All results below come from a machine-learned surrogate that estimates what the named method would give; none is a calculation or measurement. Some random noise has been added.

System: Ga occupying one Si site at the interface of TiIr3 on Si (001) (remark: an idealized interface); functional: estimated r²SCAN; segregation energy (best interface site versus semiconductor bulk, negative values favour pile-up): about -1.3 eV.
Next is Hf-ended HfB2 (0001) (aluminium diboride type) covered first with 6.9 atoms/nm² of S and then with Sb (0001) (remark: this method has passed no lab check, and failed one on pairs that react), where estimated r2SCAN+rVV10 puts the separation energy per unit area (after relaxation, impurity kept on the side that minimizes the energy) at 0.34 J/m².
The estimated r²SCAN number for the segregation energy (dopant energy at the best interface site minus that inside the semiconductor) of an interstitial Ag atom at the interface between GdSi2 (ThSi2 type) and Si (001) (remark: an idealized interface) is -2.80 eV.
Estimated binding energy for neutral pair from neutral constituents (positive if bound) for interstitial Li complexed with substitutional Ag (Liᵢ–Ag_Ge) in diamond-cubic Ge (estimated HSE06): 1.2 eV.
For reference, the estimated r²SCAN work of adhesion (energy per area to part the interface into relaxed surfaces, leaving the impurity where the energy is lower) for the Sn (100)/Nb-ended Nb2AlC (0001) (211 MAX type) boundary decorated with 0.80 ML of S (remark: not checked against measurements) is 0.25 J/m².
At the estimated HSE06 level, the binding energy for the nearest-neighbour pair of a vacancy on the S sublattice and Ru on the Mo sublattice in MoS2 monolayer (remark: all defects neutral) is 2.2 eV.
